Properties predicted by machine learning for real and hypothetical materials:

Task: estimate the ML-r2SCAN+rVV10 with HSE06 band edges result for a cubic GaSb (100)/LiMgF₃ (100) [Pm3̄m] stack.
Answer: ΔEv (film relative to the substrate) 6.42 eV